Estimates for ideal, clean interfaces

In(101) (I4/mmm) with a Sb(0001) (R-3m) overlayer | ML-predicted r2SCAN+rVV10 | work per unit area to separate the interface into two free surfaces: 0.5 J/m2
RbLuO2(10-14) (R-3m) with a Mg(0001) (P63/mmc) overlayer | ML-predicted r2SCAN+rVV10 (remark: this method failed a lab check: work of separation) | work per unit area to separate the interface into two free surfaces: 0.4 J/m2
ZrTe2(0001) (P-3m1) with a Nb3Te4(10-10) (P63/m) overlayer | ML-predicted r2SCAN+rVV10 | work per unit area to separate the interface into two free surfaces: 0.8 J/m2
I4/mmm HfH2(101) on P21212 Pd7Se4(010) | ML-predicted r2SCAN+rVV10 | work per unit area to separate the interface into two free surfaces: 2.5 J/m2